Approximate values: calculated results with some random noise added.

Modelling a Σ5(310) grain boundary in Mo with its tight atom taken out with approximate HSE06 (Ansatz, on a learned potential's structure, coarse mesh), one finds that the segregation energy per point defect is about -3.10 eV.
Our approximate r2SCAN (Ansatz, on a learned potential's structure, mesh ang: 32) estimate of the segregation energy per point defect for a Σ5(210) grain boundary in Ir with Cl for its tight atom is -1.1 eV.
Based on approximate r2SCAN (Ansatz, on a learned potential's structure, grain ang: 15, mesh ang: 32, relaxed ang: 11), the segregation energy per point defect for W Σ9(114) GB + O_i (site 1, 2× cell) is estimated at about -2.1 eV.
Question: For a Σ5(210) grain boundary in Ir with S for its roomy atom, what is the segregation energy per point defect in approximate r2SCAN (VASP, on a learned potential's structure, coarse mesh, spin orbit: True)? Answer: about -2.17 eV.
Approximate LDA (Quantum ESPRESSO, on a learned potential's structure) | a Σ5(210) grain boundary in Cu with S for its tight atom | segregation energy per point defect | -1.5 eV
For reference, the approximate r2SCAN (VASP, on a learned potential's structure, coarse mesh) segregation energy per point defect for a Σ7(0001) twist GB in ruthenium containing interstitial oxygen at site 1 and substitutional phosphorus at the expanded site is about -1.1 eV.
The predicted segregation energy per point defect for a Σ9(221) grain boundary in Cu with C in hole 1 and C for its roomy atom and S for its tight atom, using approximate LDA (Quantum ESPRESSO, on a learned potential's structure), is -1.33 eV.
With approximate r2SCAN (Ansatz, on a learned potential's structure, cutoff ev: 700, mesh ang: 32), the segregation energy per point defect for the Cu Σ11(332) grain boundary with C at interstitial site 1 and O substituted at the loose site is about -1.0 eV.
The table lists the approximate r2SCAN segregation energy per point defect for a vacancy-containing Ru (11-23) grain boundary (large-volume Ru site vacant) as -2.0 eV.
Note on a Σ5(210) grain boundary in Cu with S for its tight atom, in a 2-fold cell: segregation energy per point defect with approximate r2SCAN (VASP, on a learned potential's structure, cutoff ev: 450, mesh ang: 32) is about -1.3 eV.
Checked the approximate r2SCAN (VASP, grain ang: 14, mesh ang: 45, relaxed ang: 9) segregation energy per point defect for the H-doped Co Σ11(113) GB (interstitial site 1) and got 0.15 eV.
If approximate r2SCAN is used for a (11-22) grain boundary in Ru with vacancies at both the loose site and the tight site, the resulting segregation energy per point defect is -1.19 eV.
We report the approximate r2SCAN (Ansatz, relaxing) segregation energy per point defect for a (10-15) grain boundary in Ru with C in hole 2 and S for its roomy atom and S for its tight atom as -2.0 eV.
System: a Σ27(115) grain boundary in Co with O at interstitial site 1; functional: approximate r2SCAN; segregation energy per point defect: -1.05 eV.
Approximate r2SCAN puts the segregation energy per point defect for a Σ5(310) grain boundary in Mo with O for its roomy atom, in a 2-fold cell at -1.1 eV.
What does approximate r2SCAN (Ansatz, relaxing) give for the segregation energy per point defect of the Σ5(310) Ir GB interstitially co-doped with B at position 1 and C at position 2? about -1.5 eV.
For the segregation energy per point defect for a Σ9(221) Ir grain boundary with the atom at the expanded site removed, the approximate r2SCAN value is about -1.42 eV.
